Sr(VO3)2 (space group Pbca) by ML-r²SCAN+U+rVV10 => estimated bandgap 3.07 eV